compound  symmetry  theory  ε(0)
CsLaSiO4  P-1, triclinic  ML-GGA-PBEsol  12.3